Estimated by a model fitted to DFT

formula; space group; case; method; remark; result
beta-Ga2O3; C2/m, #12; S(O)-O(i) associate; surrogate hybrid DFT (HSE06); -; E_b (positive = bound) for Fermi level at the host's own trapped hole's level 1.26 eV
diamond-cubic Ge; Fd-3m; B on Ge's site next to interstitial Cu; ML-predicted hybrid DFT (HSE06); -; E_b (positive = bound) for (B(Ge)-Cu(i))⁰ from B(Ge)⁻¹ + Cu(i)⁺¹ 0.39 eV
HfZrO4; Pc; Mn migration by the interstitial mechanism, ordered ferroelectric, charge 0; surrogate DFT (r2SCAN); -; migration barrier 1.86 eV
α-quartz GeO2; -; Fe interstitial migration, neutral charge state; ML-DFT (r2SCAN); -; migration barrier 0.53 eV
monoclinic HfO2; P21/c; Al on Hf's site next to Hf on O's site; ML-predicted hybrid DFT (HSE06); -; E_b (positive = bound) for E_F = E_v + E_g/2 3.26 eV
wurtzite BeO; -; vacancy-assisted diffusion of substitutional Sb on Be sites, 1+ charge state; surrogate DFT (r2SCAN); -; migration barrier 2.79 eV
CuAu-I ordered InGaAs2; P-4m2; Al on In's site next to Mg on Ga's site, an ordered alloy; ML-hybrid DFT (HSE06); -; E_b (positive = bound) for (Al(In)-Mg(Ga))⁻¹ from Al(In)⁰ + Mg(Ga)⁻¹ 0 eV
zircon-type HfSiO4; -; Br interstitial migration, 3+ charge state; surrogate DFT (r2SCAN); -; migration barrier 1.04 eV
BN; F-43m, #216; Al(B)-P(N) associate; ML-hybrid DFT (HSE06); shallow levels aren't counted; transition level ε(+2/+1) measured from the VBM 0.57 eV
α-quartz SiO2; -; Ga(Si)-Sr(Si) associate; surrogate hybrid DFT (HSE06); shallow levels aren't counted; transition level ε(+2/+1) measured from the VBM 0.14 eV
β-Si3N4; -; Mn(Si)-V(N) associate; ML-hybrid DFT (HSE06); -; E_b (positive = bound) for (Mn(Si)-V(N))⁺¹ from Mn(Si)⁰ + V(N)⁺¹ 1.72 eV
4H-SiC; -; Be(C)-Sc(C) associate; surrogate hybrid DFT (HSE06); -; E_b (positive = bound) for (Be(C)-Sc(C))⁺² from Be(C)⁰ + Sc(C)⁺² 2.11 eV
zinc-blende GaSb; F-43m; Mo on Ga's site next to S on Sb's site; surrogate hybrid DFT (HSE06); -; E_b (positive = bound) for (Mo(Ga)-S(Sb))⁰ from Mo(Ga)⁻¹ + S(Sb)⁺¹ 0.78 eV
corundum (Al2O3); -; V(Al)-Mn(i) associate; estimated hybrid DFT (HSE06); -; E_b (positive = bound) for (V(Al)-Mn(i))⁻³ from V(Al)⁻³ + Mn(i)⁰ 0.95 eV
tetragonal SrTiO3; I4/mcm; Be on Sr's site next to interstitial Co; ML-hybrid DFT (HSE06); -; E_b (positive = bound) for neutral pair from neutral constituents 0.96 eV
C; Fd-3m, #227; Bi(C)-N(C) associate; ML-estimated hybrid DFT (HSE06); -; E_b (positive = bound) for (Bi(C)-N(C))⁻¹ from Bi(C)⁻¹ + N(C)⁰ 2.61 eV
ZnSe; -; Ti interstitial migration, neutral charge state; surrogate DFT (r2SCAN); -; migration barrier 1.16 eV
alpha-SnO; -; Sc(Sn)-V(O) associate; ML-predicted hybrid DFT (HSE06); -; E_b (positive = bound) for (Sc(Sn)-V(O))⁻¹ from Sc(Sn)⁻¹ + V(O)⁰ 0.04 eV
bixbyite Y2O3; -; B interstitial migration, 1+ charge state; ML-estimated DFT (r2SCAN); -; migration barrier 1.8 eV
molybdenite (MoS2); P63/mmc, #194; O(S)-Si(S) associate; ML-estimated hybrid DFT (HSE06); -; E_b (positive = bound) for (O(S)-Si(S))⁻² from O(S)⁰ + Si(S)⁻² 0.04 eV
hexagonal La2O3; -; vacancy-assisted diffusion of substitutional Ta on La sites, 1- charge state; ML-DFT (r2SCAN); -; migration barrier 1.93 eV
Si2N2O; Cmc21; Be on Si's site next to F on O's site; ML-predicted hybrid DFT (HSE06); shallow levels aren't counted; transition level ε(+1/0) measured from the VBM 0.21 eV
ZnO; -; Re(Zn)-S(O) associate; ML-predicted hybrid DFT (HSE06); -; E_b (positive = bound) for (Re(Zn)-S(O))⁺³ from Re(Zn)⁺³ + S(O)⁰ -0.14 eV
bixbyite In2O3; -; Ca(In)-Cr(i) associate; surrogate hybrid DFT (HSE06); -; E_b (positive = bound) for n-type limit, E_F = E_c 0.77 eV